At the ML-DFT (LDA) level, a (113) slab of Ir$_{6}$BeGa$_{4}$Ru in P4mm shows a specific surface energy of 2.2 J/m^2. According to ML-DFT (r2SCAN), SrCa$_{6}$GaBi$_{12}$ in P4/mmm has a r2SCAN plasma frequency of 5.5 eV. According to ML-DFT (r2SCAN), a (011) slab of AgGe in Pnma has a chlorine adsorption energy calculated with the r²SCAN functional of -0.8 eV. At the ML-DFT (r2SCAN) level, TaVSiO7 in P213 (remark: without LO-TO splitting) shows a top zone-centre optical mode of 1142 cm-1. According to ML-r2SCAN+rVV10, Li3In5Si2B2S16 in P2 (at 300 K) has an isotope-pure lattice thermal conductivity (LTC) of 2.4 W/m-K. According to ML-r2SCAN+rVV10 with HSE06 band edges, a hexagonal cadmium sulfide (10$\bar{1}$0)/orthorhombic Ba$_{2}$ZnSb$_{2}$(010) stack, lattice match 2 has a VBO (CdS − Ba$_{2}$ZnSb$_{2}$) of -1.9 eV. At the ML-DFT (r2SCAN) level, LaRu$_{2}$GeSi in Pmm2 shows a formation enthalpy of -0.8 eV atom⁻¹. According to ML-r2SCAN with HSE06's shift, a-Zr$_{24.9}$Al$_{17.3}$Ba$_{2.2}$O$_{10.6}$N$_{45}$ (remark: a learned potential made the glass; this method failed a lab check) has a predicted E$_{g}$ (Tauc) of 2.9 eV. According to ML-hybrid DFT (HSE06), Ba$_{8}$Co$_{6}$S$_{6}$O$_{3}$F$_{10}$ in I4/mmm has an optical dielectric constant of 4.1. At the ML-r2SCAN+rVV10 level, a dilute Nb solute in Sb in R$\bar{3}$m shows an enthalpy of dissolution of the solute from its elemental form of 1.6 eV. According to ML-DFT (r2SCAN), a (105) slab of TiW$_{4}$SiNi$_{2}$ in I4/mcm has a specific surface energy of 3.0 J/m^2. At the ML-r2SCAN with HSE06 band edges level, a vacant oxygen site (Vac$_{O}$) in PdNbO$_{4}$ in P4/nmm (under the most favorable growth conditions for the defect) (remark: further charges may be stable) shows a formation energy for E$_{F}$ in the middle of the band gap of 1.1 eV. At the ML-DFT (r2SCAN) level, the (001) surface of Al2NaF7 in P21/c (from the bulk band edges) shows an ionization potential of 10.3 eV. According to ML-r2SCAN+rVV10 with HSE06 band edges, the osmium(0001)–anatase-structured titanium dioxide (001) interface has an electron Schottky barrier of 0.5 eV. According to ML-r2SCAN+U, FeCrO$_{4}$ in Cmmm has a bulk modulus B of 228 GPa. According to an ML model of a dielectric-dependent hybrid + SOC, the β-Ga$_{2}$O$_{3}$–β-(Al$_{0.75}$Ga$_{0.25}$)$_{2}$O$_{3}$ heterointerface on β-In$_{0.25}$Ga$_{1.75}$O$_{3}$($\bar{2}$01) (remark: this method failed a lab check) has a VBO (β-Ga$_{2}$O$_{3}$ − β-Al$_{1.5}$Ga$_{0.5}$O$_{3}$) of 0.3 eV.